# Machine-learning estimates for materials that may not exist

When bilayer CuTeBr is calculated with ML-r2SCAN+rVV10 (remark: this method failed a lab check), the ideal work of separation is 0.318 J/m^2.
When bilayer NbNiTe5 is calculated with ML-r2SCAN+rVV10 (remark: this method failed a lab check), the ideal work of separation is 0.351 J/m^2.
When a stack of two CrGeTe<sub>3</sub> monolayers is calculated with ML-r2SCAN+rVV10 (remark: this method failed a lab check), the ideal work of separation is 0.286 J/m^2.
We ran ML-r2SCAN+rVV10 on a stack of two NbCrGe<sub>5</sub> monolayers (remark: this method failed a lab check) and found that its ideal work of separation is 0.413 J/m^2.
We ran ML-r2SCAN+rVV10 on a stack of two NbITe<sub>5</sub> monolayers (remark: this method failed a lab check) and found that its ideal work of separation is 0.299 J/m^2.
When a stack of two SiSb<sub>2</sub>Te<sub>4</sub> monolayers is calculated with ML-r2SCAN+rVV10 (remark: this method failed a lab check), the ideal work of separation is 0.329 J/m^2.
When a stack of two MnAs<sub>2</sub>F<sub>12</sub> monolayers is calculated with ML-r2SCAN+rVV10 (remark: this method failed a lab check), the ideal work of separation is 0.243 J/m^2.
We ran ML-r2SCAN+rVV10 on a stack of two Mg<sub>3</sub>Si<sub>4</sub>O<sub>10</sub>(OH)<sub>2</sub> monolayers (remark: this method failed a lab check) and found that its ideal work of separation is 0.247 J/m^2.
We ran ML-r2SCAN+rVV10 on bilayer TiAuS4 (remark: this method failed a lab check) and found that its ideal work of separation is 0.340 J/m^2.
We ran ML-r2SCAN+rVV10 on a stack of two LiRh<sub>2</sub>O<sub>2</sub>Br<sub>6</sub> monolayers (remark: this method failed a lab check) and found that its ideal work of separation is 0.267 J/m^2.
We ran ML-r2SCAN+rVV10 on a stack of two SiO<sub>2</sub> monolayers (remark: this method failed a lab check) and found that its ideal work of separation is 0.246 J/m^2.
When a stack of two Sb<sub>2</sub>SiS<sub>2</sub> monolayers is calculated with ML-r2SCAN+rVV10 (remark: this method failed a lab check), the ideal work of separation is 0.286 J/m^2.